Surrogate-model predictions

4H-SiC in P63mc, F on C's site next to F on Si's site / ML-estimated DFT-HSE06 / E_bind for neutral pair from neutral constituents (positive means attraction) 5 eV
hafnium(IV) oxide in Pca2_1, #29, tungsten–titanium defect pair (W_Hf–Ti_Hf) / surrogate DFT-HSE06 / E_bind for Ti_Hf²⁻ + W_Hf³⁻ -> (Ti_Hf–W_Hf)⁵⁻ (positive means attraction) -0.51 eV